Estimates, from a fitted model

# ML-estimated thermal conductivity κ [W/(m K)]; ML-estimated atomic volume [Å³]; ML-estimated Debye temperature [K]; ML-estimated bulk modulus [GPa]
MgTiS3: 1.89 18.94 389 68
Pr2C2O7: 1.51 12.44 408 94
Ba7Sn4O15: 2.86 15.93 398 125
Bi2Br3I6K3: 0.267 40.8 120 13.5
Ge0.1P0.9: 5.6 20.6 335 27.3
Ba3V2Si3O14: 2.12 14.48 395 70
Mg0.95Be0.05Te: 4.49 32.1 204 40.6
KMgSi2F11: 2.10 12.88 381 29.6
Sr2Sm2Fe4O11 [Pmna]: 3.35 12.26 454 146
NaGd(WO4)2: 2.93 12.81 326 107
Rb2BiAgBr6: 0.366 35.2 139 23.4
In6Pt3PbS13: 1.41 21.3 228 59
Ti3Zn2Cd3Se11: 0.90 24.4 203 42.0
BaSrBiS3F: 0.78 25.3 231 42.8
AgGdSeO: 1.58 18.50 246 79
SCl4: 1.33 28.2 151 7.4
CoAgTe2: 11.8 21.6 199 68
SrAg2SnSe4: 0.494 26.5 164 36.7
KEuCr2O8: 2.61 15.15 300 49.0
SbAsSe3: 0.78 25.9 180 28.2
Bi2NiSe4: 0.97 24.4 174 43.0
Ca6Tb2Bi2Br6O9: 1.13 20.0 245 48.0
WSeO5: 2.13 14.13 276 39.4
RbTbSe4: 1.06 28.6 203 35.7